Here, BeB2 has an ML-estimated elastic stiffness constant C13 of 56 gigapascals.